Surrogate-model predictions

ML-HSE06 predicts that the Cl_Te-N_Te pair in zinc-blende CdTe has a binding energy for E_F pinned at mid-gap of 0.34 eV. ML-estimated HSE06 gives a Li_Al substitution next to Zn substituting for Al in alpha-Al2O3 (remark: shallow levels aren't counted) a ε(+1/0) above the valence band maximum of 0.69 eV. ML-predicted HSE06 gives Cd on Y's site next to Zr on Y's site in bixbyite Y2O3 an energy lowering upon pairing, Cd_Y(+1) + Zr_Y(+1) → Cd_Y–Zr_Y(+2) of 0.05 eV. ML-r2SCAN predicts that interstitial iodine diffusion in LaAlO3 (R-3c) (rhombohedral, charge +1) has a diffusion barrier of 1.37 eV. ML-r2SCAN gives diffusing Bi interstitials in charge state +3 in InP (F-43m) (zinc-blende) an activation energy for migration of 1.45 eV. surrogate HSE06 gives interstitial O immediately neighbouring a single Cu interstitial in monoclinic HfO2 (P21/c) (remark: shallow levels aren't counted) a +2/0 level relative to the VBM of 1.87 eV. ML-estimated HSE06 predicts that vacancy-mediated P_In (V_In partner) with charge -1 in In2O3 (bixbyite) has a migration energy of 2.8 eV. estimated HSE06 predicts that Mg replacing a C atom next to Mn substituting for C in C (Fd-3m) (remark: shallow levels aren't counted) has a +1/0 level, VBM-referenced of 2.6 eV. surrogate HSE06 predicts that chlorine substituting for oxygen next to a Ti_Si substitution in sinoite (Si2N2O) has a binding energy of the -3 complex of -0.19 eV. ML-HSE06 predicts that one P atom in place of a host Zr atom paired with Al substituting for Hf at nearest-neighbour distance in Hf0.5Zr0.5O2 in hafnia's polar orthorhombic form, with Hf and Zr in alternate (001) planes (remark: shallow levels aren't counted) has a location of ε(+2/+1) above the valence band edge of 0.59 eV. ML-predicted HSE06 predicts that one Mg atom in place of a host Ga atom with Mo occupying one Ga site as its nearest neighbour in α-GaN has a binding energy (positive if they attract) (between neutral defects) of 2.93 eV. estimated HSE06 gives the Sb-on-B substitution in the first coordination shell of the S-on-N substitution in cubic BN (remark: shallow levels aren't counted) a +1/0 ionization level above the VBM of 4.5 eV.